{"compound": "GaOF", "space_group": "P41212", "method": "ML-r2SCAN meta-GGA", "average elastic wave velocity v_m [km/s]": 3.5}
{"compound": "C15H9N3O2", "space_group": "P-1", "method": "ML-r2SCAN meta-GGA", "average elastic wave velocity v_m [km/s]": 2.1}
{"compound": "Ti2VMo3", "space_group": "No. 65", "method": "ML-r2SCAN meta-GGA", "average elastic wave velocity v_m [km/s]": 2.1}
{"compound": "Sc2GeTe", "space_group": "No. 166", "method": "ML-r2SCAN meta-GGA", "average elastic wave velocity v_m [km/s]": 3.3}
{"compound": "ScFe2Al", "space_group": "No. 225", "method": "ML-r2SCAN meta-GGA", "average elastic wave velocity v_m [km/s]": 3.3}
{"compound": "CuSnTeSe", "space_group": "R-3m", "method": "ML-r2SCAN+rVV10", "average elastic wave velocity v_m [km/s]": 1.7}
{"compound": "LaGeP", "space_group": "P4/nmm", "method": "ML-r2SCAN meta-GGA", "average elastic wave velocity v_m [km/s]": 2.8}
{"compound": "RhCu4Zn", "space_group": "No. 65", "method": "ML-r2SCAN meta-GGA", "average elastic wave velocity v_m [km/s]": 2.8}
{"compound": "Y2SBi2", "space_group": "No. 36", "method": "ML-r2SCAN+rVV10", "average elastic wave velocity v_m [km/s]": 2.2}
{"compound": "LaMg5Dy2", "space_group": "No. 71", "method": "ML-r2SCAN meta-GGA", "average elastic wave velocity v_m [km/s]": 2.5}
{"compound": "Ni9Al8Si8", "space_group": "No. 216", "method": "ML-r2SCAN meta-GGA", "average elastic wave velocity v_m [km/s]": 4.4}
{"compound": "BaCaPtAlO5", "space_group": "C2", "method": "ML-r2SCAN+U", "average elastic wave velocity v_m [km/s]": 3.2}
{"compound": "Zn7GaPt24", "space_group": "I4/mmm", "method": "ML-r2SCAN meta-GGA", "average elastic wave velocity v_m [km/s]": 2.3}
{"compound": "HAlSb", "space_group": "C2/m", "method": "ML-r2SCAN+rVV10", "average elastic wave velocity v_m [km/s]": 2.0}
{"compound": "VNiB2", "space_group": "No. 62", "method": "ML-r2SCAN meta-GGA", "average elastic wave velocity v_m [km/s]": 5.9}
{"compound": "Hf4Co3Pt", "space_group": "No. 25", "method": "ML-r2SCAN meta-GGA", "average elastic wave velocity v_m [km/s]": 2.1}
{"compound": "Cu2Ni(PO4)2", "space_group": "No. 217", "method": "ML-r2SCAN meta-GGA", "average elastic wave velocity v_m [km/s]": 4.0}
{"compound": "AgCr5S8", "space_group": "No. 11", "method": "ML-r2SCAN+rVV10", "average elastic wave velocity v_m [km/s]": 3.1}
{"compound": "TeSn2", "space_group": "No. 63", "method": "ML-r2SCAN meta-GGA", "average elastic wave velocity v_m [km/s]": 1.9}
{"compound": "SrNiPtSi2", "space_group": "I-4m2", "method": "ML-r2SCAN meta-GGA", "average elastic wave velocity v_m [km/s]": 2.8}
{"compound": "RhAuSi2", "space_group": "No. 123", "method": "ML-r2SCAN meta-GGA", "average elastic wave velocity v_m [km/s]": 2.3}
{"compound": "SrCaAg2As2", "space_group": "P-3m1", "method": "ML-r2SCAN+rVV10", "average elastic wave velocity v_m [km/s]": 2.7}
{"compound": "PbV2S", "space_group": "No. 166", "method": "ML-r2SCAN meta-GGA", "average elastic wave velocity v_m [km/s]": 2.5}
{"compound": "AgMnGaO4", "space_group": "No. 74", "method": "ML-r2SCAN+U", "average elastic wave velocity v_m [km/s]": 3.1}